Estimated by a model fitted to DFT

We ran estimated r2SCAN+rVV10 on tetragonal NbAs(103) with a tetragonal CuAl$_2$(101) overlayer and found that its ideal work of separation (W$_{sep}$) is 1.9 J m⁻².
We ran estimated r2SCAN+rVV10 on Ir(111) on Ta$_2$B(101) (remark: this method has passed no lab check, and failed one on pairs that react) and found that its separation work is 5.4 J m⁻².
We ran estimated r2SCAN+rVV10 on cubic CuS$_2$(110) with a rhombohedral PtCoO$_2$(0001) overlayer and found that its ideal work of separation (W$_{sep}$) is 3.5 J m⁻².
We ran estimated r2SCAN+rVV10 on cubic RhSi(100) with a tetragonal TaTe$_4$(100) overlayer and found that its ideal work of separation (W$_{sep}$) is 1 J m⁻².
When tetragonal Pd$_4$S(001) with a cubic TiRu(110) overlayer is calculated with estimated r2SCAN+rVV10, the ideal work of separation (W$_{sep}$) is 4.5 J m⁻².
When orthorhombic YGe(010) with a hexagonal Zr(10$\bar{1}$1) overlayer is calculated with estimated r2SCAN+rVV10, the ideal work of separation (W$_{sep}$) is 2.9 J m⁻².
We ran estimated r2SCAN+rVV10 on tetragonal TaP(001) with an orthorhombic Fe$_3$Al$_2$Si$_4$(021) overlayer and found that its ideal work of separation (W$_{sep}$) is 4.4 J m⁻².
We ran estimated r2SCAN+rVV10 on SiC(110) [F$\bar{4}$3m] with a trigonal TiSe$_2$(0001) overlayer (remark: this method failed a lab check: work of separation) and found that its ideal work of separation (W$_{sep}$) is 0.5 J m⁻².